# Surrogate-model predictions for real and hypothetical materials (not simulated directly)

When the (100) face of Pt₂Tl₃Al [P2₁, No. 4] is calculated with an ML model of the study of adsorption in HSE06+D4 (starting from r²SCAN's structures), the E_ads of CH₃ (HSE06+D4) is 0.8 eV.
We ran ML-r²SCAN+rVV10 on non-crystalline SiO₂–P₂O₅–TiO₂ (88.3 mol% SiO₂, 6.4 mol% P₂O₅, 5.3 mol% TiO₂) (remark: a learned potential made the glass) and found that its mass density is 2.3 g/cc.
When amorphous Ti49B32Si19 is calculated with ML-DFT (r2SCAN) (remark: a learned potential made the glass; the modulus is about 15% above a fully relaxed glass's), the elastic modulus is 198 GPa.
We ran ML-HSE06 + SOC on the Ge₁₋ₓSnₓ (x = 0.09375)–Sn₁₋ₓAlₓ (x = 0.78125) heterointerface grown on Si(001) (remark: this method failed a lab check) and found that its valence-band offset (Ge₀.₉₀₆₂₅Sn₀.₀₉₃₇₅ minus Sn₀.₂₁₈₇₅Al₀.₇₈₁₂₅) is 0.9 eV.
When AlAs (001) with a RhSn₂ overlayer is calculated with ML-DFT (r2SCAN), the interface energy E_int is 0.9 J/m².
When PtS₂ [P3̄m1, No. 164] is calculated with ML-r²SCAN+rVV10, the average linear thermal expansivity at T = 300 K is 9 ppm/°C.
When Nd₂Se₃ [Pnma, No. 62] is calculated with ML-DD-RSH-CAM (remark: 4f levels left out), the estimated band-gap energy is 1.1 eV.
We ran ML-DFT (r2SCAN) on ThRuAlH2 [P63/mmc] and found that its shear modulus G is 35 GPa.
When the (111̄) face of RhTa₁₁N₁₂ [C2, No. 5] is calculated with ML-DFT (PBEsol), the work function Φ is 4.3 eV.
When Rb₂Sn₄SeBr₈ [I4/m, No. 87] is calculated with ML-HSEsol, the static ε_r is 19.
We ran ML-r²SCAN+rVV10 on ML WSSe (S side down) supported on Co (0001) and found that its work per unit area to rigidly separate the interface is 1.1 J/m².
We ran ML-RPBE on the (110) surface of Fe3In [Fm-3m] and found that its energy of hydrogen adsorption with the revised Perdew–Burke–Ernzerhof (RPBE) functional is -0.5 eV.
We ran ML-r²SCAN+rVV10 on a stack of two Re₃Se₄Cl monolayers (remark: this method failed a lab check) and found that its separation work is 0.34 J/m².
We ran ML-DFT (r2SCAN) on Si (001) with a Nb₃Sn overlayer, with segregated Y and found that its interface energy E_int is 0.3 J/m².
We ran ML-DFT (r2SCAN) on the (20-21) surface of Zr2GeC [P63/mmc] and found that its γ_surf is 1.8 J/m².
When the LaAlO₃ (101̄4)/CuAu (101) interface is calculated with ML-r²SCAN+rVV10 with HSE06 band edges, the n-type Schottky barrier height is 1.8 eV.